{"compound": "Cs2KScCl6", "space_group": "Fm-3m", "method": "ML-r2SCAN", "bulk modulus [GPa]": 20.8}